HfZrC₂ (I4₁/amd), (103)-oriented surface by ML-DFT-r2SCAN => surface formation energy 2.00 J/m²
Cd4TlSbAs4 (P2/m), (101) surface by ML-r2SCAN+rVV10 => surface formation energy 0.53 J/m²
AgBGe₂As₄ (I4̄2m), (102)-oriented surface by ML-DFT-r2SCAN => surface formation energy 0.59 J/m²
CdGa2Se4 (I-4), (103) surface by ML-r2SCAN+rVV10 => surface formation energy 0.67 J/m²
La3AgSiSe7 (P63), (11-20) surface by ML-DFT-r2SCAN => surface formation energy 0.68 J/m²
BaMn₂Al₄ (I4/mmm), (100)-oriented surface by ML-DFT-r2SCAN => surface formation energy 0.91 J/m²
Sn₅(AsO₄)₃F (P6₃/m), (0001)-oriented surface by ML-DFT-r2SCAN => surface formation energy 0.14 J/m²
Cs₈I₃Br₅ (R3̄m), (0001)-oriented surface by ML-r2SCAN+rVV10 => surface formation energy 0.18 J/m²
Y3Ta4TiN9 (P42/mmc), (210) surface by ML-DFT-r2SCAN => surface formation energy 1.66 J/m²
Ti7Al (Fm-3m), (311) surface by ML-DFT-r2SCAN => surface formation energy 2.01 J/m²
Al₃Ga (P6₃/mmc), (0001)-oriented surface by ML-DFT-r2SCAN => surface formation energy 0.75 J/m²
LaZr₄N₄ (C2/m), (312̄)-oriented surface by ML-DFT-r2SCAN => surface formation energy 1.26 J/m²
Sc₂ZrN₃ (I4/mmm), (105)-oriented surface by ML-DFT-r2SCAN => surface formation energy 1.80 J/m²
CuAu₄Zn₃ (I4/mmm), (001)-oriented surface by ML-DFT-r2SCAN => surface formation energy 1.10 J/m²
MnAg₃Pd₆Au₂ (Cmmm), (110)-oriented surface by ML-DFT-r2SCAN => surface formation energy 1.42 J/m²
WMoCl₃I (Pmna), (001)-oriented surface by ML-r2SCAN+rVV10 => surface formation energy 0.14 J/m²